| formula | symmetry | functional | result |
|---|---|---|---|
| AlMn4B5 | Cmcm | ML-r2SCAN | plasma frequency 2.53 eV |
| TlMgCa14 | Amm2 | ML-r2SCAN | plasma frequency 2.27 eV |
| AgCu3GaLaSr2 | Imm2 | ML-r2SCAN | plasma frequency 3.27 eV |
| Pt3NiY2Ge4 | P-4m2 | ML-r2SCAN | plasma frequency 4.73 eV |
| ZnAu4Pd | C2/m | ML-r2SCAN | plasma frequency 7.13 eV |
| AlZn3Ga3 | Cmc21 | ML-r2SCAN | plasma frequency 7.73 eV |
| Sc6Ge2CSe3 | C2/m | ML-r2SCAN | plasma frequency 2.06 eV |
| KY18Te8Rh17 | P4/mmm | ML-r2SCAN | plasma energy in r2SCAN 2.97 eV |
| Ag6NiMn | C2/m | ML-r2SCAN | plasma frequency 5.69 eV |
| Hf5VP | P4/mmm | ML-r2SCAN | plasma frequency 2.55 eV |
| Zn4Fe3Si8NiPt16 | P-3m1 | ML-r2SCAN | plasma frequency 3.25 eV |
| Sc4TeN3 | Pm-3m | ML-r2SCAN | plasma frequency 3.49 eV |
| ScLaBa6GeAs | P2/m | ML-r²SCAN+rVV10 | plasma frequency 1.13 eV |
| Ga2PtIr | P4/mmm | ML-r2SCAN | plasma frequency 6.46 eV |
| Ca2BN2 | I4/mmm | ML-r2SCAN | plasma frequency 2.13 eV |
| AlFeZr2 | P4/mmm | ML-r2SCAN | plasma frequency 3.28 eV |
| Ga8Hf21Y3N8 | R-3m | ML-r²SCAN+rVV10 | plasma frequency 2.18 eV |
| Ag2In7ZnSr10 | P-1 | ML-r2SCAN | plasma frequency 2.26 eV |
| Ba2Ti4Cu8Si4Mo | R3 | ML-r2SCAN | plasma frequency 1.67 eV |
| Hf2Zn15Ga15Ag3 | P1 | ML-r2SCAN | plasma frequency 4.10 eV |
| Al2Mg6N | Fm-3m | ML-r2SCAN | plasma frequency 5.35 eV |
| Zr6Hf6Ge2Sb5S5 | Cmc21 | ML-r2SCAN | plasma frequency 2.47 eV |
| MgCu3 | Imma | ML-r2SCAN | plasma frequency 8.03 eV |
| Al5Ga3 | Fmmm | ML-r2SCAN | plasma frequency 9.91 eV |